Approximate values from a learned model for possibly hypothetical materials (not calculations):

We ran ML-r2SCAN on a (100) slab of MoRuSi (molybdenum ruthenium silicide) in Pnma, orthorhombic and found that its surface formation energy is 2.69 J/m². We ran ML-r2SCAN+rVV10 on the (001) surface of SnSe2 in I212121 and found that its surface formation energy is 0.34 J/m².